Output of a DFT surrogate for possibly hypothetical materials (not simulated directly).

| formula | symmetry | functional | largest longitudinal piezoelectric charge coefficient [pC/N] |
|---|---|---|---|
| BaCrPoO6 | P312 | ML-r²SCAN+U and HSE06 | 10 |
| SeO | Pca21 | ML-r²SCAN+rVV10 and r²SCAN | 24 |